Machine-learning estimates, not calculations

At the ML-predicted HSE06 level, a vacancy of Al next to a vacancy of Al in α-Al2O3 shows a complex binding energy with E_F at mid-gap of -2.18 eV.
According to surrogate r2SCAN, vacancy-mediated niobium diffusion in C (Fd-3m) (diamond-cubic, on C's site, paired with a vacancy of C, charge -2) has a migration barrier of 8.33 eV.
At the ML-predicted r2SCAN level, Ti atom at an interstitial site in the +1 charge state in ZnSe (F-43m) (zinc-blende) shows an energy barrier for diffusion (excluding formation) of 1.27 eV.
At the estimated HSE06 level, a single La atom replacing In and the Fe_Zn substitutional defect side by side in InGaZnO4 (P2/m) (an ordered alloy) shows a binding energy (positive if they attract) (Fe_Zn(+1) + La_In(+1) → Fe_Zn–La_In(+2)) of 0.08 eV.
At the estimated HSE06 level, substitutional S on the O site directly beside substitutional Y on the Si site in quartz (SiO2) (P3221) (remark: shallow levels aren't counted) shows a transition level for +3/+2 relative to the VBM of 0.68 eV.
At the ML-HSE06 level, yttrium at a hafnium site paired with a nitrogen atom at an interstitial site in monoclinic HfO2 shows a fixed-charge binding energy for Y_Hf(-1) + N_i(+3) → Y_Hf–N_i(+2) of 1.08 eV.
At the ML-HSE06 level, the V_O-Cu_i pair in wurtzite ZnO (P63mc) shows a binding energy for E_F pinned at the conduction band's bottom of 0.67 eV.
At the estimated HSE06 level, a nearest-neighbor pair of a vacant Zr site and Be replacing a Hf atom in Hf0.5Zr0.5O2 in hafnia's polar orthorhombic form, with Hf and Zr in alternate (001) planes (remark: shallow levels aren't counted) shows a -4/-6 level, VBM-referenced of 2.44 eV.
According to estimated HSE06, a single Te atom replacing As as a nearest neighbour of the Be_i defect in zinc-blende GaAs has a binding energy in the neutral charge state of 0.27 eV.
According to estimated HSE, a complex of Ge replacing B and interstitial vanadium in hexagonal boron nitride (remark: shallow levels aren't counted) has a transition level above valence band (0/-1) of 5.04 eV.
According to ML-HSE06, Ba in place of one Zr atom next to I replacing an O atom in monoclinic ZrO2 has a complex binding energy, Ba_Zr(0) + I_O(+3) → Ba_Zr–I_O(+3) of 1.66 eV.
According to ML-estimated hybrid DFT (HSE06), a Nb-for-C substitution neighboring a vanadium-for-Si substitution in 4H-silicon carbide (P6$_{3}$mc) has a pair binding energy for neutral pair from neutral constituents (energy released on pairing) of 2.01 eV.
At the ML-estimated HSE06 level, a complex of Sn on the W sublattice and an interstitial H atom at nearest-neighbour separation in bulk 2H-WSe2 shows a pair binding energy (Sn_W(-2) + H_i(+1) → Sn_W–H_i(-1)) of 1.12 eV.
At the ML-HSE06 level, a nearest-neighbor pair of S substituting for O and As on the O site in HfSiO4 (I41/amd) shows a binding energy of the -1 complex of 0.5 eV.
According to ML-estimated HSE06, interstitial Se diffusion in TiO2 (P42/mnm) (rutile, charge -2) has a long-range migration barrier of 1.46 eV.
At the estimated HSE06 level, the C_O-Cd_Ti complex in tetragonal SrTiO3 shows a binding energy (positive if they attract) (C_O(-2) + Cd_Ti(-2) → C_O–Cd_Ti(-4)) of -0.32 eV.